ML estimates for known or invented materials:

At the ML-HSE06 + SOC level, the InAs1−xPx (x = 0.9375)/InP heterojunction on a (110) InP substrate (remark: this method failed a lab check) shows a valence band step from InP to InAs0.0625P0.9375 of 0.05 eV.
According to ML-r2SCAN+U+rVV10, Rb2CoMnBr6 (#2) has a m_h* of 2.07 m₀.